Machine-learning estimates for real and hypothetical materials (not first-principles results)

Formula; Space group; Theory; Spin splitting Δ_CB [meV]
Ge2SiI6; R-3; ML-r²SCAN with spin–orbit coupling; 0.0